Surrogate-model predictions

Compound  Theory  Remark  Work of separation per unit area [J/m^2]
Ni3Si(100) deposited on Ge(111)  ML-estimated r2SCAN+rVV10  this method failed a lab check: work of separation  3.21
RuB2(100) deposited on Ba3W2O9(01-12)  ML-estimated r2SCAN+rVV10  this method failed a lab check: work of separation  0.91